Estimated by a model fitted to DFT

Q: What does surrogate HSE give for the Cu_i–As_Si center in alpha-quartz silica (remark: shallow levels aren't counted)?
A: The transition level above valence band (+2/+1) is 2.25 eV.

Task: estimate the surrogate HSE result for the Sc_Hf–Cd_Hf center in monoclinic hafnium oxide in P21/c, No. 14 (remark: shallow levels aren't counted).
Answer: transition level above valence band (+1/0) 0.34 eV

Q: What does estimated HSE give for the Be_Si–Be_Ge center in zinc-blende Si0.5Ge0.5 (long-range-ordered alloy) (remark: shallow levels aren't counted)?
A: The transition level above valence band (-2/-3) is 0.45 eV.

Q: What does surrogate HSE give for the In_Zr–Ge_Si center in zircon-type ZrSiO4 (remark: shallow levels aren't counted)?
A: The transition level above valence band (0/-1) is 0.57 eV.

Task: estimate the ML-estimated HSE result for the C_O–B_La center in hexagonal lanthanum oxide (remark: shallow levels aren't counted).
Answer: transition level above valence band (0/-1) 3.42 eV

Task: estimate the ML-predicted HSE result for the Ga_C–As_C center in 4H-silicon carbide (remark: shallow levels aren't counted).
Answer: transition level above valence band (+1/0) 0.99 eV

Task: estimate the ML-estimated HSE result for the Zn_Si–Zn_Si center in β-silicon nitride (remark: shallow levels aren't counted).
Answer: transition level above valence band (-2/-3) 2.15 eV

Q: What does ML-estimated HSE give for the Fe_i–Mo_Ga center in zinc-blende gallium antimonide in F-43m, No. 216 (remark: shallow levels aren't counted)?
A: The transition level above valence band (+2/+1) is 0.01 eV.

Q: What does ML-estimated HSE give for the Nb_Hf–La_Hf center in HfSiO4 (hafnium silicate) in I41/amd, No. 141 (remark: shallow levels aren't counted)?
A: The transition level above valence band (-2/-3) is 7.18 eV.

Q: What does ML-estimated HSE give for Y on In's site next to interstitial In in zinc-blende InP in F-43m (remark: shallow levels aren't counted)?
A: The transition level above valence band (+3/+1) is 0.68 eV.

Task: estimate the estimated HSE result for a vanadium interstitial defect neighboring a substitutional P atom in C (carbon) in Fd-3m, No. 227 (remark: shallow levels aren't counted).
Answer: transition level above valence band (+1/0) 2.69 eV

Task: estimate the surrogate HSE result for the Fe_i–V_O center in wurtzite zinc oxide in P63mc, No. 186 (remark: shallow levels aren't counted).
Answer: transition level above valence band (+4/+3) 0.28 eV

Task: estimate the ML-HSE result for the N_i–Cr_i center in 2H-tungsten diselenide (remark: shallow levels aren't counted).
Answer: transition level above valence band (+1/0) 1.25 eV

Q: What does ML-predicted HSE give for the Ti_Al–P_Al center in alpha-alumina (remark: shallow levels aren't counted)?
A: The transition level above valence band (-2/-3) is 6.78 eV.

Q: What does ML-estimated HSE give for the Na_B–F_N center in c-boron nitride (remark: shallow levels aren't counted)?
A: The transition level above valence band (0/-1) is 4.42 eV.

Q: What does estimated HSE give for I on O's site next to La on Mg's site in MgO in Fm-3m (remark: shallow levels aren't counted)?
A: The transition level above valence band (+2/0) is 5.67 eV.

Task: estimate the ML-estimated HSE result for the Mo_Ga–Be_Ga center in zinc-blende gallium arsenide in F-43m, No. 216 (remark: shallow levels aren't counted).
Answer: transition level above valence band (0/-1) 1 eV

Task: estimate the ML-estimated HSE result for the B_Al–Al_N center in 2H-aluminum nitride (remark: shallow levels aren't counted).
Answer: transition level above valence band (+2/+1) 3.01 eV

Task: estimate the ML-HSE result for the Sr_Zr–In_Zr center in baddeleyite (zirconia) (remark: shallow levels aren't counted).
Answer: transition level above valence band (-1/-3) 1.75 eV

Task: estimate the ML-predicted HSE result for Ge on Be's site next to Se on O's site in wurtzite BeO in P63mc (remark: shallow levels aren't counted).
Answer: transition level above valence band (0/-2) 7.93 eV

Task: estimate the ML-estimated HSE result for the Mo_Sn–C_O center in rutile tin dioxide (remark: shallow levels aren't counted).
Answer: transition level above valence band (+8/+6) 0.45 eV

Task: estimate the estimated HSE result for the W_Cd–F_Te center in cubic cadmium telluride (remark: shallow levels aren't counted).
Answer: transition level above valence band (+1/0) 1.37 eV

Q: What does ML-estimated HSE give for Na on Zn's site next to Na on Zn's site in zinc-blende ZnS in F-43m (remark: shallow levels aren't counted)?
A: The transition level above valence band (-1/-2) is 0.46 eV.

Task: estimate the ML-HSE result for the C_i–Be_Hf center in ordered Hf0.5Zr0.5O2 in Pc, No. 7 (long-range-ordered alloy) (remark: shallow levels aren't counted).
Answer: transition level above valence band (-2/-4) 4.38 eV

Task: estimate the estimated HSE result for the Ni_Cu–Mn_Cu center in cuprite (cuprous oxide) (remark: shallow levels aren't counted).
Answer: transition level above valence band (+1/0) 1.31 eV

Q: What does surrogate HSE give for the Ga_i–V_O center in β-gallium oxide (remark: shallow levels aren't counted)?
A: The transition level above valence band (+1/-1) is 4.18 eV.

Task: estimate the ML-estimated HSE result for the K_i–Y_Ca center in cubic calcium fluoride (remark: shallow levels aren't counted).
Answer: transition level above valence band (+2/0) 8.1 eV

Q: What does estimated HSE give for F on N's site next to a vacancy of N in wurtzite GaN in P63mc (remark: shallow levels aren't counted)?
A: The transition level above valence band (0/-1) is 3.15 eV.

Q: What does surrogate HSE give for the Y_Zn–Ti_Zn center in zinc-blende ZnSe in F-43m, No. 216 (remark: shallow levels aren't counted)?
A: The transition level above valence band (+3/+2) is 0.63 eV.

Q: What does surrogate HSE give for the Si_Zn–Fe_Zn center in cubic zinc telluride (remark: shallow levels aren't counted)?
A: The transition level above valence band (0/-2) is 2.17 eV.

Q: What does ML-estimated HSE give for the Hf_Ge–As_Ge center in argutite (germanium dioxide) (remark: shallow levels aren't counted)?
A: The transition level above valence band (+1/-1) is 3.49 eV.

Q: What does ML-estimated HSE give for the Ti_Ce–As_Ce center in ceria (CeO2) (remark: shallow levels aren't counted)?
A: The transition level above valence band (-3/-4) is 3.47 eV.